# Estimates from a network trained on simulations for real and hypothetical materials

When the Ag(111)–ML GaSe interface is calculated with ML-r2SCAN+rVV10, the Wad (unrelaxed) is 0.50 J/m2.

When Cd2(HF)2(AsF6)(HF2)2F (Ibam) is calculated with ML-DFT-r2SCAN, the effective mass of electrons is 0.67 m_e.

We ran ML-DFT-r2SCAN on Tl10Cu11Sb2Te23 (No. 6) and found that its bulk modulus B is 32.8 GPa.

When the (001) surface of Rh2Cd (Cmcm) is calculated with an ML model of the study of adsorption in HSE06 (starting from r2SCAN's structures), the hydrogen adsorption energy calculated with the HSE06 hybrid functional is -0.45 eV.

When WNi4/AlGaN2(10-10) is calculated with ML-r2SCAN with HSE06 band edges (remark: this method failed a lab check), the n-type Schottky barrier is 2.03 eV.

When amorphous IGZO (Zn:Ga:In = 60:37:3) is calculated with ML-r2SCAN+rVV10 (remark: a learned potential made the glass), the ΔEf is -1.74 eV/atom.

We ran ML-r2SCAN with HSE06 band edges on a Zn dopant on an In site (Zn_In) in CaIn2O4 (calcium indate) (No. 227) (defect formation energy minimized over growth conditions) (remark: further charges may be stable) and found that its formation energy for EF in the middle of the band gap is 1.52 eV.

We ran ML-DFT-r2SCAN on a (100)-oriented Si11As4 surface (No. 115) and found that its ionization energy is 5.06 eV.

We ran ML-DFT-r2SCAN on Mn2RhN (P-31m) and found that its shear modulus is 89 GPa.

We ran ML-DFT-r2SCAN on BP3N6 (No. 5) and found that its ε(0) is 8.0.

We ran ML-r2SCAN+rVV10 on amorphous hafnium titanium aluminum oxide (Hf0.65Ti0.28Al0.07O1.965) (remark: a learned potential made the glass) and found that its Young's modulus E is 144 GPa.

When Y11Ag9Cu4 (No. 65) is calculated with ML-DFT-r2SCAN, the E_f is -0.26 eV/atom.

When Nd2GeO5 (No. 15) is calculated with ML-DFT-r2SCAN, the direction-averaged coefficient of linear thermal expansion (CLTE) at room temperature is 6.3 ppm/°C.

We ran ML-r2SCAN+rVV10 with HSE06 band edges on Fm-3m Xe(110) on P4/nmm LaOF(001) and found that its valence band lineup (Xe measured from LaOF) is -1.34 eV.

When Cd/AlGaSb2(001) is calculated with ML-DFT-r2SCAN, the interfacial energy σ is 0.44 J/m2.

When DySAt (No. 129) is calculated with ML-r2SCAN+rVV10, the shear modulus is 17.8 GPa.

We ran ML-HSE06+SOC on the junction between AlAs and InP on a (001) InP substrate (remark: this method failed a lab check) and found that its valence band lineup (AlAs measured from InP) is 0.07 eV.

When 2L-KF(Li2S)2 is calculated with ML-r2SCAN+rVV10 (remark: this method failed a lab check), the work of separation is 0.318 J/m2.

When the (10-1) surface of SrAgScTe3 (P21/m) is calculated with ML-r2SCAN+rVV10, the surface energy per unit area is 0.55 J/m2.

We ran ML-r2SCAN with HSE06 band edges on C on Au's site in Au4C3 (R-3m) (remark: further charges may be stable) and found that its (+/0) charge transition level above the VBM is 0.66 eV.

When K4Na2Sr2MgO6 (P3m1) is calculated with ML-DFT-r2SCAN, the hole mass is 8.8 m_e.

When a (101)-oriented LiPaPN surface (No. 129) is calculated with ML-DFT-r2SCAN, the ionization energy is 3.92 eV.

When CrSbS3 (chromium antimony trisulfide) (No. 148) (temperature: 300) is calculated with ML-r2SCAN+rVV10, the average lattice thermal conductivity κL at room temperature without isotope scattering (Boltzmann transport equation, r2SCAN) is 6.8 W m⁻¹ K⁻¹.

When BiPd4Te7 (No. 146) is calculated with ML-PBEsol+SOC, the room-temperature resistivity is 67 μΩ cm.